Surrogate-model predictions

When a film of tetragonal CoSn2(100) on orthorhombic PdSi(101) is calculated with estimated r2SCAN+rVV10, the work of separation is 1.69 J/m².

We ran estimated r2SCAN+rVV10 on a film of cubic Ni3Ge(100) on cubic Al(100) and found that its work of separation is 5.13 J/m².

We ran estimated r2SCAN+rVV10 on a film of tetragonal CoGa3(100) on tetragonal MnPt(001) and found that its work of separation is 3.45 J/m².

When Pm-3m Ni3Si(110) on P21/m NbSe3(001) is calculated with estimated r2SCAN+rVV10, the work of separation is 2.44 J/m².

When NiAl(110) on corundum-type In2O3(11−20) is calculated with estimated r2SCAN+rVV10 (remark: this method failed a lab check: a work of adhesion's change between two substrates), the work of separation is 1.91 J/m².

We ran estimated r2SCAN+rVV10 on a film of hexagonal Tl(0001) on cubic Na2S(111) (remark: this method failed a lab check: work of separation) and found that its work of separation is 0.36 J/m².

When a film of cubic ZnFe2O4(110) on orthorhombic RbO(001) is calculated with estimated r2SCAN+rVV10, the work of separation is 0.85 J/m².

We ran estimated r2SCAN+rVV10 on a film of HfO2(010) [Pbca] on trigonal SrZn2As2(0001) and found that its work of separation is 0.91 J/m².

We ran estimated r2SCAN+rVV10 on a film of tetragonal Gd2BiO2(001) on hexagonal LiPd(10-10) and found that its work of separation is 2.59 J/m².

When C2/m Pt3Si(110) on C2/m CuNbO3(021) is calculated with estimated r2SCAN+rVV10 (remark: this method failed a lab check: work of separation), the work of separation is 1.23 J/m².

We ran estimated r2SCAN+rVV10 on a film of cubic PrMg(100) on tetragonal Ti3Ge(110) and found that its work of separation is 2.27 J/m².

When P42/mnm TaO2(100) on C2/m NbTe2(20-1) is calculated with estimated r2SCAN+rVV10, the work of separation is 0.3 J/m².

We ran estimated r2SCAN+rVV10 on I4/mmm HfH2(112) on Immm V3B4(001) and found that its work of separation is 3.54 J/m².

When a film of hexagonal Nb3Se4(10-10) on cubic Nb3Al2C(110) is calculated with estimated r2SCAN+rVV10, the work of separation is 2.14 J/m².

We ran estimated r2SCAN+rVV10 on a film of tetragonal PbTiO3(210) on cubic Mg3NF3(100) and found that its work of separation is 1.61 J/m².

We ran estimated r2SCAN+rVV10 on a film of monoclinic Co2Al9(101) on rhombohedral B6P(0001) (remark: this method failed a lab check: work of separation) and found that its work of separation is 3.34 J/m².